Estimates for ideal, clean interfaces

Calculations on Fm-3m YP(100) on P63/mmc MoS2(0001) with estimated r2SCAN+rVV10 (remark: this method failed a lab check: work of separation) yield a separation work of 0.45 J m-2.

With estimated r2SCAN+rVV10, we obtain for WC-type ZrTe(10-11)/fcc Co(111) a separation work of 3.07 J m-2.

With estimated r2SCAN+rVV10, we obtain for cubic HfB12(111)/cubic CsH(100) (remark: this method failed a lab check: work of separation) a separation work of 0.57 J m-2.

Calculations on hexagonal Nb2AlC(0001)/perovskite CaSnO3(001) with estimated r2SCAN+rVV10 (remark: this method failed a lab check: work of separation) yield a separation work of 4.2 J m-2.

With estimated r2SCAN+rVV10, we obtain for L12 CuAu3(111)/oP10-CrB4(001) a separation work of 2.79 J m-2.

With estimated r2SCAN+rVV10, we obtain for rhombohedral NaTmS2(10-14)/cubic CoAl2O4(100) a separation work of 1.48 J m-2.

Calculations on R-3m NaScO2(10-14) on Fd-3m Ag2MoO4(110) with estimated r2SCAN+rVV10 yield a separation work of 0.84 J m-2.

With estimated r2SCAN+rVV10, we obtain for fluorite-type PtIn2(110)/cubic TiIr3(100) a separation work of 3.38 J m-2.

Calculations on cubic RuAl(110)/trigonal Zr5Te6(10-11) with estimated r2SCAN+rVV10 yield a separation work of 1.93 J m-2.

With estimated r2SCAN+rVV10, we obtain for antifluorite Li2O(111)/trigonal ZrS2(0001) a separation work of 0.38 J m-2.

Calculations on Pm-3m TmTl(111) on I4/mcm Ir3Si(101) with estimated r2SCAN+rVV10 yield a separation work of 3.75 J m-2.

Calculations on Im-3m Fe(110) on Fm-3m TaN(100) with estimated r2SCAN+rVV10 yield a separation work of 3.19 J m-2.

With estimated r2SCAN+rVV10, we obtain for P-43m Cu3NbS4(100) on Fm-3m MgS(100) a separation work of 0.85 J m-2.

Calculations on hexagonal TaSi2(10-10)/delafossite PtCoO2(0001) with estimated r2SCAN+rVV10 yield a separation work of 5.73 J m-2.

With estimated r2SCAN+rVV10, we obtain for body-centered tetragonal In(101)/cubic LaSb(100) a separation work of 0.92 J m-2.

With estimated r2SCAN+rVV10, we obtain for hexagonal NbN(10-10)/tetragonal SrS2(001) (remark: this method failed a lab check: work of separation) a separation work of 0.47 J m-2.

With estimated r2SCAN+rVV10, we obtain for tetragonal Fe2B(001)/cubic ZrB12(100) a separation work of 4.86 J m-2.

With estimated r2SCAN+rVV10, we obtain for tetragonal ZrH2(112)/hexagonal BaNiO3(11-20) (remark: this method failed a lab check: work of separation) a separation work of 2.65 J m-2.

Calculations on the Zn(0001)–thortveitite-structured Sc2Si2O7(110) interface with estimated r2SCAN+rVV10 (remark: this method failed a lab check: a work of adhesion's change between two substrates) yield an ideal work of separation (W_sep) of 0.42 J m-2.

Calculations on P63/mmc Ti2AlC(0001) on P63/mmc Ti2GaN(0001) with estimated r2SCAN+rVV10 yield a separation work of 5 J m-2.

With estimated r2SCAN+rVV10, we obtain for orthorhombic PdSe2(001)/cubic NaBr(110) a separation work of 0.24 J m-2.

Calculations on delafossite PtCoO2(0001)/tetragonal CuGaSe2(103) with estimated r2SCAN+rVV10 (remark: this method failed a lab check: work of separation) yield a separation work of 3.35 J m-2.

With estimated r2SCAN+rVV10, we obtain for cubic RbCaF3(110)/cubic PbTe(100) a separation work of 0.39 J m-2.

Calculations on the Li(110)–orthorhombic perovskite-structured LaGaO3(120) interface with estimated r2SCAN+rVV10 (remark: this method failed a lab check: a work of adhesion's change between two substrates) yield an ideal work of separation (W_sep) of 1.69 J m-2.

With estimated r2SCAN+rVV10, we obtain for Pm-3m AuZn(110) on R-3m HgIn(10-14) a separation work of 1.54 J m-2.

Calculations on rhombohedral Bi4Se3(0001)/rhombohedral RbLuO2(10-14) with estimated r2SCAN+rVV10 (remark: this method failed a lab check: work of separation) yield a separation work of 0.42 J m-2.

Calculations on I4/mcm RbN3(112) on Pnma AlO2H(100) with estimated r2SCAN+rVV10 yield a separation work of 0.38 J m-2.

Calculations on tetragonal TaMoN(001)/orthorhombic BiInO3(010) with estimated r2SCAN+rVV10 (remark: this method failed a lab check: work of separation) yield a separation work of 1.79 J m-2.

With estimated r2SCAN+rVV10, we obtain for P-3m1 Ni2In3(0001) on Fd-3m YRh2(100) a separation work of 3.08 J m-2.

Calculations on the Au(001)–Sr-terminated orthorhombic perovskite-structured SrSnO3(010) interface with estimated r2SCAN+rVV10 (remark: this method failed a lab check: a work of adhesion's change between two substrates) yield an ideal work of separation (W_sep) of 0.96 J m-2.

With estimated r2SCAN+rVV10, we obtain for P21212 Pd7Se4(010) on Fm-3m Rb2TeCl6(110) (remark: this method failed a lab check: work of separation) a separation work of 0.42 J m-2.

Calculations on orthorhombic Ru2Si(001)/orthorhombic AlGaN2(100) [wurtzite (11-20)] with estimated r2SCAN+rVV10 (remark: this method failed a lab check: work of separation) yield a separation work of 2.12 J m-2.